According to ML-r2SCAN+rVV10, Sr3Al2P4 in C2/c has a minimum lattice thermal conductivity of 0.780 W/(m K).

At the ML-r²SCAN level, Sc$_{2}$NCl$_{2}$ in P$\bar{3}$m1, trigonal (remark: probably metallic, and in good metals electrons carry most of the heat) shows a minimum lattice thermal conductivity of 0.91 W/(m K).

At the ML-r2SCAN+U level, NaBiTi$_{2}$O$_{6}$ (BNT) in I4mm, tetragonal shows a minimum lattice thermal conductivity of 1.16 W/(m K).

According to ML-r²SCAN, Ca$_{5}$Zn$_{7}$CoCu$_{6}$ in P2$_{1}$/m, monoclinic (remark: probably metallic, and in good metals electrons carry most of the heat) has a minimum lattice thermal conductivity of 0.697 W/(m K).

According to ML-r²SCAN, Rb$_{3}$Nb$_{3}$GeO$_{6}$F$_{10}$ in P2/c, monoclinic has a minimum lattice thermal conductivity of 0.775 W/(m K).

At the ML-r²SCAN level, Hf6RuSb2 in P-62m (remark: probably metallic, and in good metals electrons carry most of the heat) shows a minimum lattice thermal conductivity of 0.653 W/(m K).

At the ML-r²SCAN level, Ni6SiAl5 in Cmmm (remark: probably metallic, and in good metals electrons carry most of the heat) shows a minimum lattice thermal conductivity of 1.54 W/(m K).

According to ML-r2SCAN+rVV10, C$_{8}$H$_{8}$BaN$_{2}$O$_{6}$ in P2$_{1}$/c, monoclinic has a minimum lattice thermal conductivity of 1.04 W/(m K).

At the ML-r²SCAN level, PtIr$_{2}$O$_{6}$ in P$\bar{3}$m1, trigonal (remark: probably metallic, and in good metals electrons carry most of the heat) shows a minimum lattice thermal conductivity of 1.21 W/(m K).

According to ML-r²SCAN, Hf2CoCu3In2 in P3m1 (remark: probably metallic, and in good metals electrons carry most of the heat) has a minimum lattice thermal conductivity of 0.798 W/(m K).

At the ML-r²SCAN level, YOF (yttrium oxide fluoride) in Pnma, orthorhombic shows a minimum lattice thermal conductivity of 1.34 W/(m K).

According to ML-r2SCAN+rVV10, Bi$_{2}$RhP$_{2}$ in C2/m, monoclinic (remark: probably metallic, and in good metals electrons carry most of the heat) has a minimum lattice thermal conductivity of 0.466 W/(m K).

At the ML-r2SCAN+rVV10 level, Si5H10ErBrO8 in P21 shows a minimum lattice thermal conductivity of 0.84 W/(m K).

At the ML-r2SCAN+rVV10 level, Sr$_{3}$Se in R$\bar{3}$m, rhombohedral (remark: probably metallic, and in good metals electrons carry most of the heat) shows a minimum lattice thermal conductivity of 0.275 W/(m K).

According to ML-r²SCAN, LaVO$_{4}$ (lanthanum orthovanadate) in I4$_{1}$/a, tetragonal has a minimum lattice thermal conductivity of 1.19 W/(m K).

According to ML-r2SCAN+U, Y$_{2}$CrMnO$_{8}$ in F222, orthorhombic has a minimum lattice thermal conductivity of 1.44 W/(m K).

According to ML-r²SCAN, HfCo$_{2}$Ir in P4/mmm, tetragonal (remark: probably metallic, and in good metals electrons carry most of the heat) has a minimum lattice thermal conductivity of 0.93 W/(m K).

At the ML-r²SCAN level, Hf$_{2}$AlAg$_{6}$Pd$_{8}$ in P2/m, monoclinic (remark: probably metallic, and in good metals electrons carry most of the heat) shows a minimum lattice thermal conductivity of 0.730 W/(m K).

At the ML-r²SCAN level, Ba3InPGe2 in Imm2 (remark: probably metallic, and in good metals electrons carry most of the heat) shows a minimum lattice thermal conductivity of 0.405 W/(m K).

According to ML-r²SCAN, ordered ThGe$_{0.5}$Si$_{0.5}$ in Pmc2$_{1}$, orthorhombic (remark: probably metallic, and in good metals electrons carry most of the heat) has a minimum lattice thermal conductivity of 0.562 W/(m K).

At the ML-r²SCAN level, GdCuAs in P6$_{3}$/mmc, hexagonal (remark: probably metallic, and in good metals electrons carry most of the heat) shows a minimum lattice thermal conductivity of 0.771 W/(m K).

At the ML-r²SCAN level, Sr2Al2Se5 in C2/c shows a minimum lattice thermal conductivity of 0.484 W/(m K).

At the ML-r²SCAN level, KVO(SeO$_{4}$)$_{2}$ in P2$_{1}$2$_{1}$2$_{1}$, orthorhombic shows a minimum lattice thermal conductivity of 0.771 W/(m K).

According to ML-r²SCAN, Co$_{5}$ZnTe in P4/mmm, tetragonal (remark: probably metallic, and in good metals electrons carry most of the heat) has a minimum lattice thermal conductivity of 0.92 W/(m K).

At the ML-r2SCAN+rVV10 level, Cu$_{4}$Sn$_{2}$Te$_{5}$ in Fmm2, orthorhombic (remark: probably metallic, and in good metals electrons carry most of the heat) shows a minimum lattice thermal conductivity of 0.446 W/(m K).

According to ML-r²SCAN, La3MgAlTe7 in P63 has a minimum lattice thermal conductivity of 0.388 W/(m K).

According to ML-r²SCAN, CoCr$_{8}$ in I4/mmm, tetragonal (remark: probably metallic, and in good metals electrons carry most of the heat) has a minimum lattice thermal conductivity of 1.44 W/(m K).

According to ML-r2SCAN+rVV10, SrCa$_{2}$MgSe$_{4}$ in P$\bar{1}$, triclinic has a minimum lattice thermal conductivity of 0.650 W/(m K).

At the ML-r²SCAN level, YPdGe in Pnma (remark: probably metallic, and in good metals electrons carry most of the heat) shows a minimum lattice thermal conductivity of 0.787 W/(m K).

According to ML-r²SCAN, Zr$_{6}$GeBi$_{2}$ in P$\bar{6}$2m, hexagonal (remark: probably metallic, and in good metals electrons carry most of the heat) has a minimum lattice thermal conductivity of 0.684 W/(m K).

According to ML-r²SCAN, MoMn2GaC in P4/mmm (remark: probably metallic, and in good metals electrons carry most of the heat) has a minimum lattice thermal conductivity of 1.37 W/(m K).

At the ML-r²SCAN level, BiCe2O2 in No. 139 (remark: probably metallic, and in good metals electrons carry most of the heat) shows a minimum lattice thermal conductivity of 0.577 W/(m K).